bismuth monobromide (BiBr) (space group C2/m, #12), (10-1) face; ML-DFT-r2SCAN; meta-GGA (r2SCAN) adsorption energy for *O 1.37 eV
MgPtCuAu (space group Pmmm, #47), (110) face; ML-RPBE; C adsorption energy (RPBE) 3.46 eV